Properties predicted by machine learning for possibly hypothetical materials

Task: estimate the ML-r²SCAN with HSE06 band edges result for the Pt3Sn/AlGaN2(000-1) interface (remark: this method failed a lab check).
Answer: electron barrier 2.4 eV

Q: What does ML-r²SCAN with hybrid band edges give for the amorphous Ti0.3Hf0.7O2/Ga2AsP interface (remark: a learned potential made the glass; this method failed a lab check)?
A: The electron barrier is 1.0 eV.

Task: estimate the ML-HSE06 result for interstitial O in Na2PdIn2O6 in C2/m (remark: further charges may be stable).
Answer: transition level above valence band (+1/0) 0.8 eV

Q: What does ML-r²SCAN with HSE06's shift give for amorphous Ge0.53Te0.26Se0.21 (remark: a learned potential made the glass; this method failed a lab check)?
A: The estimated Tauc gap is 0.5 eV.

Task: estimate the ML-r2SCAN result for NbRu/amorphous Al2O3 (remark: a learned potential made the glass; this method failed a lab check).
Answer: effective work function 4.1 eV

Task: estimate the ML-r2SCAN result for the (211) surface of Y2Ru2O7 in Fd-3m.
Answer: surface energy 1.7 J/m²

Task: estimate the ML-r²SCAN+rVV10 result for the (10-13) gallium(III) telluride surface in P-31m, no. 162.
Answer: surface energy 0.2 J/m²

Q: What does ML-HSEsol give for magnesium scandium sulfide in Pnma, no. 62?
A: The static dielectric constant is 14.

Q: What does ML-r2SCAN give for a dilute Y dopant in manganese in Im-3m, no. 229?
A: The heat of solution from its element is 1.3 eV.

Task: estimate the ML-r²SCAN with HSE06's shift result for amorphous Ge65Ti20Si15 oxide (remark: a learned potential made the glass; this method failed a lab check).
Answer: estimated Tauc gap 5.0 eV

Q: What does ML-r²SCAN+rVV10 give for BL Au2Se3O10 (remark: this method failed a lab check)?
A: The work of separation is 0.40 J/m².

Q: What does ML-HSE06 + SOC give for In0.5625Ga0.4375As0.0625Sb0.9375/AlSb on GaSb(001) (remark: this method failed a lab check)?
A: The electron barrier from the first layer into the second is 0.7 eV.